Surrogate-model predictions (not calculations).

F₂Pt₆DyAs (R3̄m) was studied in ML-r2SCAN, where its plasma frequency equals 3.24 eV.